ML-DFT-r2SCAN predicts that YMg₄Sc₆Ni₂Ge₈ [P3̄m1] has a longitudinal sound speed of 5.80 km/s.
ML-r2SCAN shifted to the HSE06 gap gives Pb₂PO₃N [P2₁] a refractive index at long wavelengths of 2.14.
ML-r2SCAN+rVV10 gives Ge5H6AgClN4O6 [P-1] a hole density of states mass of 9.4 m_e.
ML-DFT-r2SCAN predicts that Mg₃Rh₂AlIn₃ [P6̄2m] has an elastic constant (C11) of 153 GPa.